Estimates, from a fitted model

For each compound: ML-estimated Debye temperature [K]; ML-estimated tensile modulus [gigapascals]; ML-estimated highest zone-center phonon frequency [cm⁻¹]; ML-estimated indentation hardness [GPa]; ML-estimated melting point [K]
AlNNb2 | 512 282 596 4.60 2195
Sn0.8Si0.2O2 | 574 261 896 13.2 1843
Ta0.04Ti0.96 | 367 115 243 2.15 1776
F-43m Al4Mg2O7 | 855 273 757 13.0 2217
Ge12LaOs4 | 342 185 293 7.7 1586
B8ScYb4 | 439 199 802 12.4 2155
P2S7Zn2 | 252 37.9 601 2.51 895
Fe7O3 | 331 115 521 5.7 1388
Ge2Mg2Sr | 344 87 282 3.93 1405
GeInPd5 | 290 159 237 3.69 1404
Co4La3Si13 | 496 194 429 9.0 1597
Nb0.05Ta0.95 | 256 180 192 1.30 3128
Sr2Si0.25Ge0.75S4 | 266 51 502 2.76 1526
Fm-3m Cr0.27Ni0.73 | 489 251 282 1.98 1561
BaCu3Ru4O12 | 472 198 645 12.5 1503
Li5Te3 | 248 40.5 329 1.35 1261
Nd0.56Ho0.44 | 165 48.1 126 0.54 1311
Im-3 Sb0.51As12P0.34Ir4 | 337 204 341 9.3 1561
Cu4GdN | 303 135 451 5.1 1428
Ba3Ir2KO9 | 280 83 746 5.1 1532
As2Pd4W | 205 101 256 3.57 1283
K0.95Ni1.86Se1.92S0.08 | 207 45.8 280 1.57 1165
Al2Rh15S15 | 335 136 448 6.8 1470
FeSbZn | 279 110 238 3.82 1031
Ge3LaPt | 278 125 245 3.49 1545
FeS6V3 | 384 116 408 4.22 1438
Cu4LuPt | 272 145 288 6.1 1478
EuGe0.94Mo0.06 | 225 74 204 2.96 1452
Be3Fe4SeSi3Te12 | 212 51 544 2.61 1063
Ni0.816Pd0.034Ir4As12 | 345 204 311 9.5 1493
Br3Tm | 139 23.1 212 0.67 1174
CaSbZn | 253 66 223 2.54 1317